amorphous Ge27S51Se22; ML-r²SCAN+rVV10 (remark: a learned potential made the glass); formation energy: -0.20 eV/atom
glassy Zn0.81Sn0.19Ox; ML-r²SCAN+rVV10 (remark: a learned potential made the glass); formation energy: -1.60 eV/atom
glassy In0.68Te0.23W0.09O1.75; ML-r²SCAN+rVV10 (remark: a learned potential made the glass); formation energy: -1.75 eV/atom
glassy Ti0.76Nb0.24O2.12; ML-r²SCAN+rVV10 (remark: a learned potential made the glass); formation energy: -3.18 eV/atom
glassy Ti0.57Si0.21Ta0.22O2.11; ML-r²SCAN+rVV10 (remark: a learned potential made the glass); formation energy: -3.14 eV/atom
non-crystalline Ni0.7Zr0.11B0.1C0.09; ML-DFT (r2SCAN) (remark: a learned potential made the glass); formation energy: -0.14 eV/atom
amorphous Ge41Se45Te14; ML-r²SCAN+rVV10 (remark: a learned potential made the glass); formation energy: -0.11 eV/atom
glassy Ta0.53Ge0.25Hf0.22O2.265; ML-r²SCAN+rVV10 (remark: a learned potential made the glass); formation energy: -2.86 eV/atom